Rough figures, taken from calculations and perturbed at random

Compound	System	Method	Remark	Complex binding energy for total charge -1 [eV]
polar orthorhombic HfO2	Zr_Hf-V_Hf pair	approximate HSE06	the host may rearrange around Zr_Hf–v_Hf(-1); Zr_Hf–v_Hf can rearrange into a lower defect; the host may rearrange around v_Hf(-1); v_Hf can rearrange into a lower defect	-0.44